These calculated values have been blurred a little, so none is exact.

The approximate r2SCAN+rVV10 with HSE06 band edges value of the barrier height for holes going from Cu₂WS₄ to MoS₂ for a MoS₂/Cu₂WS₄ van der Waals heterostructure (remark: this method failed a lab check: barrier for holes) is 0.00 eV.
The approximate r2SCAN+rVV10 with HSE06 band edges number for the barrier height for holes going from PtTeS to SnS of a SnS/PtTeS van der Waals heterostructure (remark: unreliable, as it has next to no gap; this method failed a lab check: barrier for holes) is about -0.5 eV.
With the approximate r2SCAN+rVV10 with HSE06 band edges functional, the barrier height for holes going from WS₂ to PtS₂ for PtS2 on WS2 (remark: this method failed a lab check: barrier for holes) works out to about 0.74 eV.
Approximate r2SCAN+rVV10 with HSE06 band edges | a Mg(OH)₂/SnSb₂Te₄ van der Waals heterostructure (remark: this method failed a lab check: barrier for holes) | barrier height for holes going from SnSb₂Te₄ to Mg(OH)₂ | about 1.0 eV
Modelling a MoTeS/GaS van der Waals heterostructure (remark: this method failed a lab check: barrier for holes) with approximate r2SCAN+rVV10 with HSE06 band edges, one finds that the barrier height for holes going from GaS to MoTeS is -1.1 eV.
Estimated barrier height for holes going from ZrS₃ to MoS₂ for MoS2 on ZrS3 (remark: this method failed a lab check: barrier for holes) (approximate r2SCAN+rVV10 with HSE06 band edges): -0.5 eV.
The approximate r2SCAN+rVV10 with HSE06 band edges barrier height for holes going from PtTeS to WSSe for WSSe on PtTeS (remark: unreliable, as it has next to no gap; this method failed a lab check: barrier for holes) is about -0.99 eV.
Evaluating the barrier height for holes going from MoSe₂ to WSeS for a WSeS/MoSe₂ van der Waals heterostructure (remark: this method failed a lab check: barrier for holes) with approximate r2SCAN+rVV10 with HSE06 band edges gives 0.01 eV.
If you need the barrier height for holes going from WSi₂N₄ to BiTeBr for BiTeBr on WSi2N4 (remark: this method failed a lab check: barrier for holes), approximate r2SCAN+rVV10 with HSE06 band edges gives 0.9 eV.
